Machine-learning estimates, not calculations

Compound  Symmetry  System  Theory  Result
low quartz (silica)  -  Ge substituting for Si paired with vanadium in an interstitial position  estimated HSE06 hybrid DFT  binding energy (positive if they attract) (between neutral defects) 1.18 eV
zinc-blende ZnSe  F-43m  S on Se's site next to a vacancy of Zn  ML-estimated HSE06 hybrid DFT  binding energy (positive if they attract) (S_Se(0) + v_Zn(0) → S_Se–v_Zn(0)) 0.35 eV